A fitted model's guesses for known or invented materials:

[ML-r²SCAN] a-Fe₇₄Hf₃B₂₃ (remark: a learned potential made the glass): formation energy = 0.0 eV per atom
[ML-r²SCAN] amorphous Al84Nb6Zn10 (remark: a learned potential made the glass): formation energy = 0.0 eV per atom
[ML-r2SCAN+rVV10] amorphous Hf50Al18Si18Zr14 oxynitride with 35% N (remark: a learned potential made the glass): formation energy = -2.8 eV per atom
[ML-r2SCAN+rVV10] amorphous Hf77W23 oxide (remark: a learned potential made the glass): formation energy = -3.3 eV per atom
[ML-r2SCAN+rVV10] melt-quenched amorphous Co₂₉C₇S₆₄ (2.608 g/cc) (remark: a learned potential made the glass): formation energy = -0.1 eV per atom
[ML-r2SCAN+rVV10] melt-quenched amorphous Ge₁₁C₃₀Se₅₉ (remark: a learned potential made the glass): formation energy = -0.1 eV per atom
[ML-r²SCAN] a-Cu₅₂Ta₁₃Fe₁₂B₂₃ (remark: a learned potential made the glass): formation energy = 0.0 eV per atom
[ML-r2SCAN+rVV10] amorphous C59H20Si18O3 at 2.197 g/cm³ (remark: a learned potential made the glass): formation energy = 0.2 eV per atom
[ML-r2SCAN+rVV10] melt-quenched amorphous (Sc₂O₃)₀.₅₂(Ta₂O₅)₀.₄₈ (remark: a learned potential made the glass): formation energy = -3.4 eV per atom
[ML-r2SCAN+rVV10] melt-quenched amorphous As₈₂Sb₁₀S₈ (remark: a learned potential made the glass): formation energy = 0.1 eV per atom
[ML-r2SCAN+rVV10] amorphous Al40P60 at 2.675 g/cm³ (remark: a learned potential made the glass): formation energy = -0.4 eV per atom
[ML-r2SCAN+rVV10] melt-quenched amorphous (Al₂O₃)₀.₄₀₆(GeO₂)₀.₄₉₆(Na₂O)₀.₀₉₈ (remark: a learned potential made the glass): formation energy = -2.6 eV per atom
[ML-r2SCAN+rVV10] amorphous Ga44Zn36Si20 oxide (remark: a learned potential made the glass): formation energy = -2.1 eV per atom
[ML-r2SCAN+rVV10] melt-quenched amorphous (PbO)₀.₅₅₄(Bi₂O₃)₀.₂₀₅(HfO₂)₀.₂₄₁ (remark: a learned potential made the glass): formation energy = -1.9 eV per atom
[ML-r2SCAN+rVV10] melt-quenched amorphous (B₂O₃)₀.₅₁₃(P₂O₅)₀.₁₉₇(SiO₂)₀.₂₉₁ (remark: a learned potential made the glass): formation energy = -2.5 eV per atom
[ML-r2SCAN+rVV10] melt-quenched amorphous Si₄₂H₅₈ (at.%, 2.865 g/cc) (remark: a learned potential made the glass): formation energy = 0.3 eV per atom